Estimated by a model fitted to DFT

ML-estimated r²SCAN+rVV10 run on cubic BP(110)/trigonal HfSe₂(0001) interface finished: work of interfacial separation = 0.27 J m⁻²
ML-estimated r²SCAN+rVV10 run on fluorite CaF₂(110)/hexagonal LiO(112̄0) interface finished: work of interfacial separation = 1.1 J m⁻²
ML-estimated r²SCAN+rVV10 run on monoclinic Ta₂O₅(111)/triclinic CaGe₂O₅(010) interface finished: work of interfacial separation = 1.37 J m⁻²
ML-estimated r²SCAN+rVV10 run on cubic Ge(111)/trigonal SrSb₂O₆(112̄0) interface finished: work of interfacial separation = 1.63 J m⁻²
ML-estimated r²SCAN+rVV10 run on rhombohedral Ni₃Se₂(101̄1)/rhombohedral NaScO₂(101̄1) interface (remark: this method failed a lab check: work of separation) finished: work of interfacial separation = 0.55 J m⁻²
ML-estimated r²SCAN+rVV10 run on tetragonal TiAl(110)/trigonal Co₂AlSi₂(0001) interface finished: work of interfacial separation = 3.23 J m⁻²
ML-estimated r²SCAN+rVV10 run on cementite-type Cr₃C(010)/4H-CdBr₂(0001) [4H polytype] interface (remark: this method failed a lab check: work of separation) finished: work of interfacial separation = 0.75 J m⁻²
ML-estimated r²SCAN+rVV10 run on fcc Al(100)/chalcopyrite-type CuPN₂(101) interface (remark: this method failed a lab check: work of separation) finished: work of interfacial separation = 2.74 J m⁻²
ML-estimated r²SCAN+rVV10 run on hexagonal NbB₂(0001)/hexagonal PtSn(101̄0) interface finished: work of interfacial separation = 3.23 J m⁻²
ML-estimated r²SCAN+rVV10 run on hexagonal LiO(101̄2)/matlockite-type PbBrF(001) interface finished: work of interfacial separation = 0.64 J m⁻²
ML-estimated r²SCAN+rVV10 run on hexagonal CuScO₂(112̄0)/cubic MgAl₂O₄(100) interface finished: work of interfacial separation = 2.43 J m⁻²
ML-estimated r²SCAN+rVV10 run on bcc K(100)/monoclinic Ta₂Te₃(201̄) interface finished: work of interfacial separation = 0.8 J m⁻²